These calculated values have been blurred a little, so none is exact

approximate HSE06 predicts that the nearest-neighbour pair of a single F atom replacing C and Sc substituting for Si in 4H-SiC has a 0/-1 thermodynamic level (from VBM) of 3.09 eV. approximate HSE06 predicts that the nearest-neighbour pair of substitutional S on the N site and an extra N atom between lattice sites in wurtzite AlN has a transition level above valence band (+1/0) of 1.85 eV. approximate HSE06 gives Be at a site normally held by Ga next to a vacancy left by a missing Sb atom in zinc-blende GaSb a ε(+2/0) above the valence band maximum of 0.27 eV. approximate HSE06 gives Y substituting for Zr immediately neighbouring La on the Zr sublattice in Hf0.5Zr0.5O2 in hafnia's polar orthorhombic form, with Hf and Zr in alternate (001) planes (remark: the host may rearrange around La_Zr–Y_Zr(+1)) a thermodynamic charge transition level (+1/0) from the valence band of 0.73 eV. approximate HSE06 predicts that a single La atom replacing Hf and In at a site normally held by Hf side by side in monoclinic HfO2 (remark: the host may rearrange around In_Hf–La_Hf(0)) has a transition level above valence band (0/-2) of 1.24 eV. approximate HSE06 gives the N_O substitutional defect in the first coordination shell of an interstitial F atom in c-In2O3 (remark: N_O–F_i(+4) can rearrange into a lower defect; N_O–F_i(+4) may not be converged; N_O–F_i(+3) can rearrange into a lower defect; N_O–F_i(+3) is lower with its parts further apart; N_O–F_i can rearrange into a lower defect) an energy of the +4/+3 transition above the valence band top of 1.31 eV. approximate HSE06 gives a complex of a C_P substitution and a C_P substitution in zinc-blende InP a +2/-2 charge-state transition energy above the VBM of 0.79 eV.